Predictions of a model fitted to DFT for known or invented materials (not first-principles results):

[ML-r2SCAN shifted to the HSE06 gap + spin-orbit coupling] Ba2Hg2O2TeS in P3m1, no. 156: maximum theoretical PV efficiency for a 0.5-micrometer-thick absorber (direct absorption only) = 14.2 %
[ML-r2SCAN+rVV10 shifted to the HSE06 gap] C14H22Cd2N6O12 in P-1: maximum theoretical PV efficiency for a 0.5-micrometer-thick absorber (direct absorption only) = 0.0 %
[ML-r2SCAN shifted to the HSE06 gap] CsHg2AlSe4 in C2/m, no. 12: maximum theoretical PV efficiency for a 0.5-micrometer-thick absorber (direct absorption only) = 8.9 %
[ML-r2SCAN shifted to the HSE06 gap] AgLuSe2 in R3m: maximum theoretical PV efficiency for a 0.5-micrometer-thick absorber (direct absorption only) = 5.3 %
[ML-r2SCAN shifted to the HSE06 gap] K3YbSi2O7 in P6_3/mcm, no. 193: maximum theoretical PV efficiency for a 0.5-micrometer-thick absorber (direct absorption only) = 0.0 %
[ML-r2SCAN shifted to the HSE06 gap] AgRuO4F in C2/m, no. 12: maximum theoretical PV efficiency for a 0.5-micrometer-thick absorber (direct absorption only) = 25.3 %
[ML-r2SCAN+rVV10 shifted to the HSE06 gap] Cd2Zn3I8 in P2/c, no. 13: maximum theoretical PV efficiency for a 0.5-micrometer-thick absorber (direct absorption only) = 1.8 %
[ML-r2SCAN shifted to the HSE06 gap] Fr2Ga2Sb2O7 in P-3m1, no. 164: maximum theoretical PV efficiency for a 0.5-micrometer-thick absorber (direct absorption only) = 0.0 %
[ML-r2SCAN+rVV10 shifted to the HSE06 gap] CaClF5 in C2/c: maximum theoretical PV efficiency for a 0.5-micrometer-thick absorber (direct absorption only) = 0.0 %
[ML-r2SCAN+rVV10 shifted to the HSE06 gap] Y2Po2IBr in Pmmn: maximum theoretical PV efficiency for a 0.5-micrometer-thick absorber (direct absorption only) = 14.8 %
[ML-r2SCAN+rVV10 shifted to the HSE06 gap] Na(H2S)(SH) in P-1, no. 2: maximum theoretical PV efficiency for a 0.5-micrometer-thick absorber (direct absorption only) = 0.0 %
[ML-r2SCAN shifted to the HSE06 gap] La4Tl3In3Sb2S12 in P21/c: maximum theoretical PV efficiency for a 0.5-micrometer-thick absorber (direct absorption only) = 21.0 %